Estimates, from a fitted model

For each compound: ML-estimated incompressibility [GPa]; ML-estimated rigidity [GPa]; ML-estimated enthalpy of formation [eV atom⁻¹]; ML-estimated Debye temperature [K]; ML-estimated Young's modulus [GPa]
Gd$_{3}$AlO$_{6}$: 145, 67, -3.74, 419, 173
ZnBi$_{2}$: 40.6, 15.3, -0.02, 142, 41.4
BaNiPF: 69, 34.5, -2.06, 292, 89
Cs$_{2}$CoI$_{4}$: 10.0, 4.82, -1.19, 98.7, 12.7
Ba0.9Ca2.1MoNbO8.5 [R-3m]: 81, 45.3, -2.96, 398, 118
Nb$_{3}$Ga$_{0.1078}$In$_{0.4312}$Te$_{4}$: 73, 34.9, -0.53, 214, 89
ZnK2Ca4N4: 60, 28.7, -0.68, 368, 72
NiH$_{2}$SeO$_{5}$: 54, 29.8, -1.04, 403, 76
Eu$_{6}$Mg$_{3}$Cd$_{3}$Sb$_{8}$: 39.7, 24.5, -0.90, 198, 60
Sr$_{2}$Si$_{2}$Ir$_{2}$NCl$_{17}$: 16.9, 7.5, -1.38, 173, 19.7
NaGaSe2: 30.9, 14.1, -1.02, 207, 36.8
Mn$_{3}$O: 119, 69, -0.83, 427, 177
Ce$_{2}$CoGa$_{8}$: 85, 49.3, -0.51, 303, 125
Er$_{2}$Sn$_{3}$Ge$_{4}$CN$_{10}$: 99, 59, -0.39, 393, 145
MnGaSb: 47.9, 30.7, -0.21, 250, 78
Ho$_{0.85}$Ti$_{0.15}$Bi: 63, 32.2, -0.92, 181, 81